# Surrogate-model predictions for known or invented materials

We ran ML-DFT (r2SCAN) on Tc in Cu at 450 K and found that its grain boundary segregation free energy is -0.30 eV. We ran ML-r²SCAN with HSE06 band edges on ZrSi2 on ZnO(000-1) (remark: this method failed a lab check) and found that its φBn is 0.25 eV. When Y-Si-O glass (cation ratio Y:Si = 53:47) is calculated with ML-DFT (r2SCAN) (remark: a learned potential made the glass), the energy of formation per atom is -3.40 eV atom⁻¹. When the Sr-terminated orthorhombic perovskite-type strontium hafnate (101)/copper(001) interface is calculated with ML-r²SCAN+rVV10 with HSE06 band edges, the φBn is 2.40 eV. We ran ML-r²SCAN with HSE06 band edges on a Li dopant on a Zn site in kesterite-type copper zinc tin sulphide (remark: further charges may be stable) and found that its (+/0) CTL above the VBM is 0.02 eV. We ran ML-DFT (r2SCAN) on the (0001) surface plane of rhombohedral tantalum titanium tin boride (Ta8Ti9SnB36) (space group R-3m, rhombohedral) and found that its surface energy per unit area is 1.65 J m⁻². When tetragonal nickel gold zirconium oxide (NiAu2ZrO4) (space group P4/mmm, tetragonal) is calculated with ML-r²SCAN+U, the bulk modulus B is 153 GPa. When trigonal osmium platinum germanide (Os3Pt2Ge) (space group P-3m1, trigonal) is calculated with ML-DFT (r2SCAN), the formation energy is 0.13 eV atom⁻¹. When the (11-3) surface plane of monoclinic Mg-Ga compound Mg2Ga7 (space group C2/m, monoclinic) is calculated with ML-DFT (r2SCAN), the surface energy per unit area is 0.54 J m⁻². When a Li dopant on a Zn site in orthorhombic magnesium zinc oxide (MgZn3O4) (space group Pmn21, orthorhombic) is calculated with ML-r²SCAN with HSE06 band edges (remark: further charges may be stable), the (0/-) CTL above the VBM is 0.78 eV. We ran ML-DFT (r2SCAN) on the (001) surface plane of orthorhombic Sr-Pd-Ga compound SrPdGa2 (space group Cmcm, orthorhombic) and found that its surface energy per unit area is 0.97 J m⁻². When gallium-germanium-selenium-sulfur glass (20 at.% Ga, 13 at.% Ge, 12 at.% Se and 55 at.% S) is calculated with an ML model of a learned potential, the ρ is 3.17 g/cm³. When triclinic C12H12Br2CaN2S2 (space group P-1, triclinic) is calculated with ML-hybrid DFT (HSE06), the electronic dielectric constant is 3.09. We ran ML-DFT (r2SCAN) on trigonal Mg-Au-Bi compound Mg3Au2Bi (space group P-3m1, trigonal) and found that its rigidity modulus is 14.3 GPa. We ran ML-hybrid DFT (HSE06) on monoclinic Ga4GeO8 (space group C2/m, monoclinic) (remark: without LO-TO splitting) and found that its highest-frequency Γ mode without LO–TO splitting is 827 1/cm. We ran ML-DFT (r2SCAN) on BaCu2ZrS4 (space group C2) and found that its effective mass of electrons is 1.01 m0. When the (110) surface plane of orthorhombic Sr-Al compound SrAl (space group Cmcm, orthorhombic) is calculated with ML-DFT (r2SCAN), the electron work function is 2.27 eV. When the (110) surface plane of tetragonal Y-Cu compound Y2Cu3 (space group I4/mmm, tetragonal) is calculated with ML-DFT (r2SCAN), the electron work function is 3.33 eV. When Si-Ti-B-O glass (cation ratio Si:Ti:B = 56:23:21) is calculated with ML-DFT (r2SCAN) (remark: a learned potential made the glass), the DC dielectric constant is 5.44. When the rhodium(100)/1L titanium trisulfide junction is calculated with ML-r²SCAN+rVV10, the rigid work of separation is 3.23 J m⁻². We ran ML-r²SCAN+rVV10 with HSE06 band edges on Bi2GeTe4(0001) on a tetracalcium trialuminate (100) substrate and found that its band offset VBM(film) − VBM(substrate) is 1.57 eV. When the PbSn0.75Zr0.25O3/SrSn0.75Zr0.25O3 interface, strained to CaZr0.5Ge0.5O3 (001) is calculated with an ML model of a dielectric-dependent hybrid with spin–orbit coupling (remark: this method failed a lab check), the band offset VBM(first layer) − VBM(second layer) is 1.31 eV. When tetragonal hafnium copper phosphide (HfCuP2) (space group P4/nmm, tetragonal) is calculated with ML-r²SCAN+rVV10, the estimated Eg is 0.00 eV. We ran ML-DFT (r2SCAN) on an amorphous SiO2/HfO2 gate stack with 50% Ge–50% W oxide dipole layer (remark: a learned potential made the glass; this method failed a lab check; the HfO2 is largely crystalline) and found that its threshold voltage shift is -0.198 V.